Output of a DFT surrogate for real and hypothetical materials (not simulated directly).

Calculations on Ba3MgPtO6 (space group #167) with ML-r²SCAN yield a predicted least direct gap slope with log volume of -1.9 eV. Calculations on Sc6TiGeO18 (space group Cc) with ML-r²SCAN+U yield a predicted least direct gap slope with log volume of -1.9 eV. Calculations on Cu3ZnO4 (space group #2) with ML-r²SCAN yield a predicted least direct gap slope with log volume of 0.3 eV. With ML-r²SCAN, we obtain for CaSiNiPtO5 (space group #4) a predicted least direct gap slope with log volume of -0.3 eV. Calculations on BaSr2CuGeP3 (space group #1) with ML-r²SCAN yield a predicted least direct gap slope with log volume of 0.1 eV. With ML-r²SCAN+rVV10, we obtain for potassium bismuthide (space group #225) a predicted least direct gap slope with log volume of -3.7 eV. With ML-r²SCAN+rVV10, we obtain for Cu2TiF8 (space group #12) a predicted least direct gap slope with log volume of 1.5 eV. With ML-r²SCAN, we obtain for LiMg4CoF12 (space group #18) a predicted least direct gap slope with log volume of -0.6 eV. Calculations on Ca2NaScS4 (space group P2/m) with ML-r²SCAN yield a predicted least direct gap slope with log volume of 1.6 eV. Calculations on strontium indium sulfide (space group #91) with ML-r²SCAN yield a predicted least direct gap slope with log volume of -3.6 eV. Calculations on SrAl2Br8 (space group P2/c) with ML-r²SCAN+rVV10 yield a predicted least direct gap slope with log volume of -0.2 eV. With ML-r²SCAN+rVV10, we obtain for SrGeTeO (space group #147) a predicted least direct gap slope with log volume of 0.9 eV. With ML-r²SCAN+rVV10, we obtain for BaTeS3 (space group #225) a predicted least direct gap slope with log volume of 2.0 eV. Calculations on tellurium trioxide (space group #42) with ML-r²SCAN yield a predicted least direct gap slope with log volume of -4.7 eV. With ML-r²SCAN, we obtain for Rb2Sr3CaCu2F16 (space group #2) a predicted least direct gap slope with log volume of 0.4 eV. Calculations on tin(II) oxalate (space group #15) with ML-r²SCAN+rVV10 yield a predicted least direct gap slope with log volume of 1.8 eV. With ML-r²SCAN+rVV10, we obtain for Si18H18N4NiO6 (space group #2) a predicted least direct gap slope with log volume of 1.5 eV. Calculations on SrHf2MoO8 (space group #10) with ML-r²SCAN yield a predicted least direct gap slope with log volume of -0.8 eV. Calculations on Mg3Nb2O8 (space group #15) with ML-r²SCAN yield a predicted least direct gap slope with log volume of -0.8 eV. Calculations on CoMnP4O12 (space group #15) with ML-r²SCAN+U yield a predicted least direct gap slope with log volume of 1.4 eV. Calculations on Sr3Al2As4 (space group #15) with ML-r²SCAN+rVV10 yield a predicted least direct gap slope with log volume of 1.6 eV. With ML-r²SCAN, we obtain for NaBaB5O9 (space group #14) a predicted least direct gap slope with log volume of -5.5 eV. With ML-r²SCAN+rVV10, we obtain for K2LaCl5 (space group #62) a predicted least direct gap slope with log volume of -0.3 eV.